Estimates, from a fitted model

# ML-estimated volume per atom V₀ [Å³]; ML-estimated melting point T_m [K]
CoH4SiPO4, 10.36 760
Mn3(TeO3)3H2O, 13.70 1000
TmAl3Pb2O8, 14.83 1600
Cr5INdO11, 11.44 2000
Na2CaH4O10S2, 10.96 800
TiMn3B6C7, 8.43 2000
PdH3OCl, 12.37 450
LaMnCo4, 14.92 1400
B8Ir11, 11.34 1700
RbMnC4N4, 17.68 670
Cu3NbSe2Te2, 24.0 1200
Si3Ni5, 11.26 1400
Ce3BBr2O2, 21.6 1800
Rb5Fe19O31, 12.94 1600
Ba2BO3F (P63/m), 16.41 1700
Mg7Sb2O12 (Cmme), 10.40 2200